Be$_{2}$GeB$_{4}$C$_{4}$ in C2/c; ML-r2SCAN+rVV10; r2SCAN-BTE orientationally averaged lattice thermal conductivity at room temperature in the isotopically pure limit 63 W/(m K)